Predictions of a model fitted to DFT for possibly hypothetical materials

ML-HSE06 predicts that CaGeWO₆ [P3̄1c] has a predicted band gap E_g of 4.1 eV.
ML-r2SCAN predicts that Ru in dilute solid solution in Sn [I4₁/amd] has an enthalpy of solution from the pure element of 1.0 eV.
ML-r2SCAN with HSE06's shift predicts that non-crystalline 81.7SiO₂–18.3Y₂O₃ (mol%) (remark: a learned potential made the glass; this method failed a lab check) has a predicted Tauc gap of 6.5 eV.
ML-r2SCAN gives Cr2ZnGe [C2/m] an unscreened plasma frequency of 2.4 eV.
ML-r2SCAN+rVV10 gives two-layer YSiSe₃ (remark: this method failed a lab check) a work of adhesion (W_ad) of 0.24 J/m².
ML-r2SCAN+rVV10 gives In2CS5 [Pnma] a predicted band gap E_g of 1.3 eV.
ML-r2SCAN+rVV10 with HSE06 band edges gives P63/mmc Lu(10-10) on P42/mnm MnF2(100) (remark: this method failed a lab check) an electron Schottky barrier of 1.6 eV.
ML-r2SCAN with HSE06 band edges gives a Se antisite on the Pa site (Se_Pa) in lithium neptunium protactinium selenide Li₄NpPaSe₆ [Pm] (at the chemical potential limit most favorable to the defect) (remark: further charges may be stable) a formation energy ΔE_f with the Fermi level at the center of the bandgap of 1.7 eV.